monoclinic Ag2Cd3Cl8 in C2/m was studied in ML-r2SCAN+rVV10, where its hole mass equals 3.5 m_e.